Within ML-r²SCAN, crystalline Cd on amorphous ZrO2 (remark: a learned potential made the glass; this method failed a lab check) is found to have a metal gate effective work function of 3.89 eV.
tin(100) bonded to rutile-structured germanium dioxide (100) was studied in ML-r2SCAN+rVV10 (remark: this method failed a lab check), where its work of separation W_sep equals 0.41 J/m2.
PbGe3Se4 [Pm] was studied in ML-r2SCAN+rVV10, where its isotopically pure average lattice thermal conductivity at 300 K (r2SCAN, BTE) equals 1.74 W/(m·K).
Within ML-r²SCAN, a (100)-oriented WO3 surface [C2] is found to have an IP of 8.20 eV.
Ta on Cd's site in K14Cd2O9 [R-3m] was studied in ML-HSE (remark: further charges may be stable), where its acceptor ionization energy (1-/0) equals 3.17 eV.
Within ML-HSE, a (010)-oriented In2Te2O surface [Cc] (from the bulk band edges) is found to have an IP of 5.78 eV.
Y2RhPt3In2 [P3m1] was studied in ML-r²SCAN, where its estimated band-gap energy equals 0.00 eV.
Within ML-r²SCAN, a (112)-oriented Dy4AuGe3 surface [Pmm2] is found to have a surface energy σ of 1.08 J/m2.
ML MoSSe (S side down) on an indium(001) electrode was studied in ML-r2SCAN+rVV10 with HSE06 band edges (remark: this method failed a lab check), where its electron Schottky barrier equals 0.26 eV.
Within ML-r2SCAN+rVV10, sodium(110)/niobium digermanide (0001) (remark: this method failed a lab check) is found to have a work of separation W_sep of 1.18 J/m2.
amorphous Y50S17Se33 was studied in ML-r2SCAN+rVV10 (remark: a learned potential made the glass), where its formation energy relative to the pure elements equals -1.80 eV atom⁻¹.
potassium chloride (110)/Bi2GeO5(110) was studied in ML-r2SCAN+rVV10 (remark: this method failed a lab check), where its work of separation W_sep equals 0.55 J/m2.
Gd7TmGa8O24 [Cm] was studied in ML-HSE (remark: 4f levels left out), where its estimated band-gap energy equals 5.84 eV.
Within ML-r2SCAN, quasi-harmonic to first order, LaBe3Fe9Bi2O21 [Pc] is found to have a mean linear thermal expansion coefficient at 300 K from r2SCAN of 7.1 ppm/°C.
BaGe2Te3Se2 [Fd-3m] was studied in ML-r2SCAN+rVV10 (remark: without LO-TO splitting), where its ω_max(Γ) equals 261 cm⁻¹.
lithium nitride (11-20)/strontium metavanadate (100) was studied in ML-r2SCAN+rVV10 (remark: this method failed a lab check), where its work of separation W_sep equals 1.19 J/m2.
Within ML-r2SCAN+rVV10, amorphous Si68Hf14Ge10Ba8 oxide (remark: a learned potential made the glass) is found to have a formation energy relative to the pure elements of -2.98 eV atom⁻¹.
crystalline Lu3Mg on amorphous HfO2 was studied in ML-r²SCAN (remark: a learned potential made the glass; this method failed a lab check), where its metal gate effective work function equals 3.36 eV.
Within ML-r2SCAN+D3, Si44Se37Sb19 glass (remark: a learned potential made the glass) is found to have an estimated electronic band gap ignoring tail states of 1.47 eV.
Within ML-r²SCAN, the (011) surface of CaGa2Te4 [Fddd] is found to have a surface energy σ of 0.24 J/m2.
Nickel on the platinum site in PbPtBr6 [C2/c] was studied in an ML model of the study of a defect (r2SCAN+rVV10, against HSE06's band edges) (remark: further charges may be stable), where its mid-gap defect formation energy in the most favourable chemical-potential limit equals 1.13 eV.
Within ML-r2SCAN+rVV10, aluminum antimonide (110)/potassium bromide (100) (remark: this method failed a lab check) is found to have a work of separation W_sep of 0.17 J/m2.
A pair of In_Tl and Tl_In antisite defects in TlIn2O4 [Fd-3m] (charge: 0) was studied in ML-r²SCAN, where its defect formation energy E_form of a closely spaced antisite pair equals 0.34 eV.
Zn85C15 glass (density 2.503 g/cm³) was studied in ML-r2SCAN+rVV10 (remark: a learned potential made the glass), where its formation energy relative to the pure elements equals 0.31 eV atom⁻¹.